* Ca2GeO4 (Cmcm, #63), (111) surface: ML-r2SCAN meta-GGA ionization potential 5.08 eV
* CsCaAs (P4/nmm), (001) surface: ML-r2SCAN+rVV10 ionization potential 2.02 eV
* AgFHf2O4 (Cmcm, #63), (001) surface: ML-r2SCAN meta-GGA ionization potential 6.14 eV
* Cs2LiMgAsSe (C2/m), (201) surface: ML-r2SCAN meta-GGA ionization potential 2.43 eV